compound & space group & case & theory & remark & result \\
\hline
Mg$_2$GeO$_4$ (110)/MoSe$_2$ (0001) heterojunction & - & - & ML-r2SCAN+rVV10 with HSE06 band edges & - & valence band offset of Mg$_2$GeO$_4$ with respect to MoSe$_2$ -3.0 eV \\
monoclinic SrCa$_5$O$_6$ (strontium calcium oxide) & No. 12 & N at the O position, Δμ at the growth limit of lowest defect ΔH$_f$ & ML-r2SCAN with HSE06 band edges & further charges may be stable & defect formation energy E^f for a mid-gap Fermi level 1.1 eV \\
Sb(Ge3)3 & P-1 & - & ML-r2SCANh & - & electronic part of the relative permittivity (ε$_{el}$) 15 \\
single-layer PdS$_2$ in contact with Sb (0001) & - & - & ML-r2SCAN+rVV10 & - & unrelaxed work of separation W$_{sep}$ 0.3 J/m² \\
a-S-Te-Sb-Ga (26 at.% Te, 11 at.% Sb and 9 at.% Ga, balance S) & - & - & ML-HSE06 & a learned potential made the glass & predicted E$_g$ (without band tails) 1.5 eV \\
orthorhombic ordered Zn$_{0.5}$Cd$_{0.5}$Se & No. 31 & - & ML-r²SCAN & - & shear modulus of elasticity 21 GPa \\
Si$_{0.9}$Ca$_{0.1}$O$_{1.9}$/SiGe$_3$ gate stack & - & - & ML-r2SCAN with hybrid band edges & a learned potential made the glass; this method failed a lab check & conduction band offset of Si$_{0.9}$Ca$_{0.1}$O$_{1.9}$ with respect to SiGe$_3$ 3.7 eV \\
Na (110) coating on Ga-terminated Ti$_2$GaC (0001) & - & - & ML-r2SCAN+rVV10 & this method failed a lab check & ideal work of separation 1.2 J/m² \\